{"compound": "amorphous Si0.41Ti0.35La0.24O1.88", "method": "an ML model of a learned potential", "mass density (ρ) [g/cc]": 4.01}
{"compound": "BiIrCa4", "space_group": "#15", "method": "ML-r2SCAN", "plasma energy [eV]": 1.91}
{"compound": "film of crystalline Sn3TiC4 on a-Al2O3", "method": "ML-r2SCAN", "remark": "a learned potential made the glass", "unrelaxed work of separation [J m⁻²]": 1.21}
{"compound": "(110)-oriented ZnIr5Mg2B2 surface", "space_group": "#127", "method": "ML-RPBE", "RPBE adsorption energy of C [eV]": 1.13}
{"compound": "junction between BaGe0.5Ti0.5O3 and LaIn0.25Ga0.75O3, coherently strained to (001)-oriented BiAl0.75Lu0.25O3", "method": "an ML model of a dielectric-dependent hybrid+SOC", "remark": "this method failed a lab check", "band offset CBM(LaGa0.75In0.25O3) − CBM(BaTi0.5Ge0.5O3) [eV]": 0.95}
{"compound": "junction between Al0.6875In0.3125As and Al0.6875In0.3125P, coherently strained to (001)-oriented InSb", "method": "ML-HSE06+SOC", "remark": "this method failed a lab check", "band offset CBM(In0.3125Al0.6875P) − CBM(In0.3125Al0.6875As) [eV]": -0.15}
{"compound": "AlInZnSe4", "space_group": "#125", "method": "ML-r2SCAN and r2SCAN+rVV10", "total (electronic + ionic) dielectric constant": 9.4}
{"compound": "Cs4CdCl6", "space_group": "R-3c", "system": "Cd and Cs on each other's sites, charge: 0", "method": "ML-r2SCAN+rVV10", "formation energy of a pair of neighbouring anti-site defects [eV]": 1.70}
{"compound": "(110)-oriented LiSi2ScO6 surface", "space_group": "#122", "method": "ML-r2SCAN", "VBM depth below vacuum [eV]": 7.43}
{"compound": "(331)-oriented CoPd6Ca2 surface", "space_group": "#225", "method": "ML-r2SCAN", "work function φ [eV]": 3.80}
{"compound": "Eu2GePPd3", "space_group": "C2", "method": "ML-r2SCAN", "E_f [eV/atom]": -0.93}
{"compound": "HfSnO4", "space_group": "#65", "system": "chlorine incorporated on the oxygen sublattice (Cl_O), under the most favorable growth conditions for the defect", "method": "ML-r2SCAN with HSE06 band edges", "remark": "further charges may be stable", "formation energy with the Fermi level at midgap [eV]": 1.56}
{"compound": "TiBi3MoPd", "space_group": "R-3m", "method": "ML-r2SCAN+rVV10", "estimated VBM–CBM gap [eV]": 0.00}
{"compound": "Pt8Pd2Ir9AlSr3", "space_group": "#107", "method": "ML-r2SCAN", "intrinsic resistivity at 300 K [micro-ohm cm]": 46.1}
{"compound": "Rb3CeYLuTe3S3", "space_group": "P-1", "system": "(100) surface", "method": "an ML model of the study of adsorption in HSE06 (starting from r2SCAN+rVV10's structures)", "Ead of C using HSE06 [eV]": 4.67}
{"compound": "film of SrAgP (10-12) (P63/mmc) on Mg2SiO4 (010) (Pnma)", "method": "ML-r2SCAN+rVV10 with HSE06 band edges", "band offset VBM(SrAgP) − VBM(Mg2SiO4) [eV]": 4.56}
{"compound": "Nb2CS2/1L-BiOI", "method": "ML-r2SCAN+rVV10 with HSE06 band edges", "remark": "this method failed a lab check", "electron injection barrier [eV]": 0.89}
{"compound": "AlBeKAs2", "space_group": "#119", "method": "ML-r2SCAN", "clamped-ion permittivity ε∞ computed with the r2SCAN functional": 7.14}
{"compound": "PaNO", "space_group": "P4/nmm", "method": "ML-HSE06", "estimated VBM–CBM gap [eV]": 2.56}
{"compound": "Zn0.4375Cd0.125Mg0.4375S0.125Se0.8125Te0.0625/Ge on AlAs0.875Sb0.125(001)", "method": "ML-HSE06+SOC", "remark": "this method failed a lab check", "band offset CBM(Ge) − CBM(Zn0.4375Cd0.125Mg0.4375S0.125Se0.8125Te0.0625) [eV]": -0.20}
{"compound": "W0.57Nb0.33C0.1 glass", "method": "ML-r2SCAN", "remark": "a learned potential made the glass; the modulus is about 15% above a fully relaxed glass's", "Young's modulus of elasticity [GPa]": 193}
{"compound": "amorphous In52Al37Zn11 oxide", "method": "ML-r2SCAN+rVV10", "remark": "a learned potential made the glass", "Young's modulus of elasticity [GPa]": 115}
{"compound": "Mn2Mg5", "space_group": "I4/mcm", "system": "(211) surface", "method": "ML-r2SCAN", "work function φ [eV]": 3.66}
{"compound": "C15H18N2O4S", "space_group": "#2", "method": "ML-r2SCAN+rVV10", "remark": "without LO-TO splitting", "maximum zone-center phonon frequency (no LO-TO splitting) [cm⁻¹]": 3236}
{"compound": "Ga2Zn9Al4N12", "space_group": "#11", "method": "ML-GW (G0W0 from r2SCAN)", "estimated VBM–CBM gap [eV]": 2.20}
{"compound": "HfNiSn", "space_group": "P-62m", "method": "ML-r2SCAN+rVV10", "modulus of rigidity [GPa]": 71}
{"compound": "junction between In0.4375Ga0.5625As0.625P0.375 and Al0.375In0.625As, coherently strained to (001)-oriented InP", "method": "ML-HSE06+SOC", "remark": "this method failed a lab check", "band offset VBM(In0.4375Ga0.5625As0.625P0.375) − VBM(In0.625Al0.375As) [eV]": 0.10}
{"compound": "junction between ZnO and In0.3125Al0.25Ga0.4375N, coherently strained to (0001)-oriented Mg0.125Zn0.875O", "method": "ML-HSE06+SOC", "remark": "this method failed a lab check", "band offset CBM(In0.3125Al0.25Ga0.4375N) − CBM(ZnO) [eV]": -0.17}
{"compound": "HfO2 (100) (polar orthorhombic hafnia type)–Pd (111) interface", "method": "ML-r2SCAN+rVV10", "remark": "this method failed a lab check", "work of interfacial separation per unit area [J m⁻²]": 1.34}
{"compound": "amorphous SiO2/HfO2 interface with 10.9×10¹⁴ cations per cm² (50% Eu, 50% Tl) added as an oxide layer", "method": "ML-r2SCAN", "remark": "a learned potential made the glass; this method failed a lab check; the HfO2 is largely crystalline", "Vth change [V]": -0.833}
{"compound": "(010)-oriented Zr2WHo surface", "space_group": "#62", "method": "ML-r2SCAN", "work function φ [eV]": 3.23}
{"compound": "sodium bromide", "space_group": "#186", "method": "ML-r2SCAN", "total (electronic + ionic) dielectric constant": 4.25}